rhombohedral La$_{3}$Pt$_{8}$Ag (R3m, no. 160) by ML-r2SCAN, quasi-harmonic to first order -> r2SCAN-calculated average linear thermal expansivity at T = 300 K 10.5 ppm/K
CoScTe (Pnma) by ML-r2SCAN+rVV10 -> direction-averaged coefficient of linear thermal expansion (CLTE) at 300 K 13.0 ppm/K
monoclinic Ba$_{3}$Zn$_{10}$Hg$_{3}$Rh (C2/m, no. 12) by ML-r2SCAN, quasi-harmonic to first order -> r2SCAN-calculated average linear thermal expansivity at T = 300 K 19.8 ppm/K
rhombohedral CaSnTe$_{2}$ (R$\bar{3}$m, no. 166) by ML-r2SCAN+rVV10, quasi-harmonic to first order -> r2SCAN-calculated average linear thermal expansivity at T = 300 K 20.2 ppm/K
monoclinic Ca$_{3}$Mo$_{2}$Si$_{4}$O$_{14}$ (C2/c, no. 15) by ML-r2SCAN+U -> direction-averaged coefficient of linear thermal expansion (CLTE) at 300 K 6.6 ppm/K
Zr3SbAs3 (P213) by ML-r2SCAN+rVV10, quasi-harmonic to first order -> r2SCAN-calculated average linear thermal expansivity at T = 300 K 9.8 ppm/K
Li2ZnSiTe4 (R-3c) by ML-r2SCAN, quasi-harmonic to first order -> r2SCAN-calculated average linear thermal expansivity at T = 300 K 21.6 ppm/K
Mn2Pt4Pb3O18 (I-42m) by ML-r2SCAN -> direction-averaged coefficient of linear thermal expansion (CLTE) at 300 K 6.2 ppm/K
TaPt3 (Pm-3m) by ML-r2SCAN -> direction-averaged coefficient of linear thermal expansion (CLTE) at 300 K 9.1 ppm/K
monoclinic SrPdSn$_{2}$O$_{6}$ (C2/m, no. 12) by ML-r2SCAN, quasi-harmonic to first order -> r2SCAN-calculated average linear thermal expansivity at T = 300 K 6.7 ppm/K
cubic MnFeBi (F$\bar{4}$3m, no. 216) by ML-r2SCAN, quasi-harmonic to first order -> r2SCAN-calculated average linear thermal expansivity at T = 300 K 16.2 ppm/K
Ta5Nb3Cu6Se2 (C2) by ML-r2SCAN+rVV10 -> direction-averaged coefficient of linear thermal expansion (CLTE) at 300 K 8.3 ppm/K
monoclinic Ra$_{2}$Zn$_{3}$CuO$_{8}$ (P2$_{1}$, no. 4) by ML-r2SCAN -> direction-averaged coefficient of linear thermal expansion (CLTE) at 300 K 9.9 ppm/K
monoclinic NiTi$_{3}$O$_{7}$ (P2$_{1}$/m, no. 11) by ML-r2SCAN -> direction-averaged coefficient of linear thermal expansion (CLTE) at 300 K 6.8 ppm/K
TmFe3Co9NiSn (Pm) by ML-r2SCAN, quasi-harmonic to first order -> r2SCAN-calculated average linear thermal expansivity at T = 300 K 12.3 ppm/K
tetragonal Ba$_{3}$Ge$_{2}$O$_{7}$ (I4/mmm, no. 139) by ML-r2SCAN, quasi-harmonic to first order -> r2SCAN-calculated average linear thermal expansivity at T = 300 K 12.3 ppm/K
CaBiO2I (I4mm) by ML-r2SCAN+rVV10, quasi-harmonic to first order -> r2SCAN-calculated average linear thermal expansivity at T = 300 K 17.2 ppm/K
hexagonal CaNi$_{5}$As$_{12}$Ir$_{8}$ (P6/mmm, no. 191) by ML-r2SCAN, quasi-harmonic to first order -> r2SCAN-calculated average linear thermal expansivity at T = 300 K 9.3 ppm/K
orthorhombic Y$_{2}$ZnGe$_{2}$ (Cmcm, no. 63) by ML-r2SCAN, quasi-harmonic to first order -> r2SCAN-calculated average linear thermal expansivity at T = 300 K 12.9 ppm/K
orthorhombic MgNb$_{2}$O$_{4}$ (Pbcn, no. 60) by ML-r2SCAN -> direction-averaged coefficient of linear thermal expansion (CLTE) at 300 K 5.9 ppm/K
orthorhombic AgScMo$_{2}$O$_{8}$ (Ama2, no. 40) by ML-r2SCAN, quasi-harmonic to first order -> r2SCAN-calculated average linear thermal expansivity at T = 300 K 8.1 ppm/K
monoclinic ZnCo$_{4}$NiO$_{8}$ (P2$_{1}$/c, no. 14) by ML-r2SCAN, quasi-harmonic to first order -> r2SCAN-calculated average linear thermal expansivity at T = 300 K 6.0 ppm/K
orthorhombic Mg$_{3}$MoN$_{4}$ (Pmn2$_{1}$, no. 31) by ML-r2SCAN -> direction-averaged coefficient of linear thermal expansion (CLTE) at 300 K 5.6 ppm/K
cubic Sc$_{3}$TlB (Pm$\bar{3}$m, no. 221) by ML-r2SCAN, quasi-harmonic to first order -> r2SCAN-calculated average linear thermal expansivity at T = 300 K 9.4 ppm/K
trigonal BaY$_{3}$Fe$_{6}$B$_{6}$C$_{5}$ (P3m1, no. 156) by ML-r2SCAN -> direction-averaged coefficient of linear thermal expansion (CLTE) at 300 K 6.9 ppm/K
K3AcC11 (Pnma) by ML-r2SCAN, quasi-harmonic to first order -> r2SCAN-calculated average linear thermal expansivity at T = 300 K 19.8 ppm/K
triclinic Na$_{16}$Ti$_{2}$Ge$_{3}$Sb$_{14}$Pb$_{2}$Au$_{3}$ (P$\bar{1}$, no. 2) by ML-r2SCAN -> direction-averaged coefficient of linear thermal expansion (CLTE) at 300 K 23.4 ppm/K
cubic ScAl$_{5}$Ga$_{2}$O$_{12}$ (Ia$\bar{3}$d, no. 230) by ML-r2SCAN -> direction-averaged coefficient of linear thermal expansion (CLTE) at 300 K 5.8 ppm/K
rhombohedral La$_{2}$SbSe (R$\bar{3}$m, no. 166) by ML-r2SCAN, quasi-harmonic to first order -> r2SCAN-calculated average linear thermal expansivity at T = 300 K 10.6 ppm/K
hexagonal Zr$_{9}$C$_{2}$N$_{4}$ (P$\bar{6}$m2, no. 187) by ML-r2SCAN, quasi-harmonic to first order -> r2SCAN-calculated average linear thermal expansivity at T = 300 K 6.0 ppm/K
Chevrel-phase Mo$_{3}$Te$_{4}$ by ML-r2SCAN -> direction-averaged coefficient of linear thermal expansion (CLTE) at 300 K 10.3 ppm/K
orthorhombic La$_{2}$Mg$_{5}$Ga$_{9}$Fe$_{13}$Ag$_{3}$ (Cmc2$_{1}$, no. 36) by ML-r2SCAN, quasi-harmonic to first order -> r2SCAN-calculated average linear thermal expansivity at T = 300 K 13.7 ppm/K